crystal	theory	result
Al0.1875Ga0.8125As/Al0.375Ga0.625As0.1875Sb0.8125 on GaAs0.75Sb0.25(001)	ML-HSE06 + spin-orbit coupling	estimated energy gap of Al0.375Ga0.625As0.1875Sb0.8125 0.93 eV
Zn0.6875Cd0.3125Se/ZnSe0.9375Te0.0625 on Zn0.875Cd0.125Se(001)	ML-HSE06 + spin-orbit coupling	estimated energy gap of ZnSe0.9375Te0.0625 2.17 eV
In0.3125Ga0.6875As0.1875P0.8125/Al0.625Ga0.375As0.25Sb0.75 on GaSb(001)	ML-HSE06 + spin-orbit coupling	estimated energy gap of Al0.625Ga0.375As0.25Sb0.75 1.25 eV
InxGa1−xAs (x = 0.625)/In0.25Al0.4375Ga0.3125As0.8125P0.1875 heterojunction, strained to GaSb (110)	ML-HSE06 + spin-orbit coupling	estimated energy gap of In0.25Al0.4375Ga0.3125As0.8125P0.1875 0.555 eV
InxGa1−xP (x = 0.25)/In0.5Ga0.5As0.6875P0.3125 heterojunction, strained to GaAs (001)	ML-HSE06 + spin-orbit coupling	estimated energy gap of In0.5Ga0.5As0.6875P0.3125 1.10 eV
Si0.46875Ge0.4375Sn0.09375/Si1−xSnx (x = 0.125) heterojunction, strained to Si0.71875Ge0.28125 (001)	ML-HSE06 + spin-orbit coupling	estimated energy gap of Si0.875Sn0.125 0.72 eV
CdSe/GaAs0.5Sb0.5 on InP(001)	ML-HSE06 + spin-orbit coupling	estimated energy gap of GaAs0.5Sb0.5 0.74 eV
CdxMg1−xS (x = 0.6875)/In0.4375Al0.5625As0.9375Sb0.0625 heterojunction, strained to InP (001)	ML-HSE06 + spin-orbit coupling	estimated energy gap of In0.4375Al0.5625As0.9375Sb0.0625 1.40 eV